## AlSrAsO₅ (space group C2/c)
ML-r²SCAN shifted to the HSE06 gap results
α_dir(589 nm): 0.0 per μm

## Sr2Y2SiTe2O5 (space group C2/m), at 300 K
ML-r²SCAN results
lattice thermal conductivity including grain-boundary scattering (100 nm grains): 1.59 W m-1 K-1

## Th7Al13 (space group Pmmm)
ML-r²SCAN results
density of states at the Fermi level: 0.404 per eV per atom

## Ag2Cu3La7 (space group P2/m)
ML-r²SCAN results
absorptive part ε2 of the interband dielectric function averaged from 800 to 2500 nm: 48.7

## AlRuBaP (space group P4/nmm)
ML-r²SCAN+rVV10 results
reflectance (λ = 650 nm): 51.8 %

## Fe₂SnB₂O₆F₂ (space group I4₁/amd), substitutional sulfur impurity at the fluorine site (S_F)
ML-HSE results
remark: further charges may be stable
charge-state transition level (+/0) under the CBM: 3.32 eV

## C₆H₁₀HgO₂ (space group P2₁/c)
ML-r²SCAN results
cv at 298 K: 0.564 kJ/(kg K)

## MoBaO₄ (space group I4₁/a)
ML-r²SCAN results
average acoustic velocity: 2.57 km/s

## Ni₁₀Fe₅Ho₆B₁₂ (space group R3m)
ML-r²SCAN results
bulk modulus B: 168 GPa

## Zn₈Mg₃Y₃ (space group Immm)
ML-r²SCAN results
ρ0λ along the best axis: 12.2 ×10⁻¹⁶ Ω m²

## Al₂BaO₄ (space group P6₃), substitutional manganese impurity at the aluminum site (Mn_Al), in the growth regime where the defect forms most readily
ML-r²SCAN with HSE06 band edges results
remark: further charges may be stable
formation energy (charge 0, Fermi level at VBM): 0.86 eV

## Lu(SeO3)F (space group P21/m), interstitial H, in the growth that favours it most
ML-r²SCAN with HSE06 band edges results
remark: further charges may be stable
formation energy (charge 0, Fermi level at VBM): 1.77 eV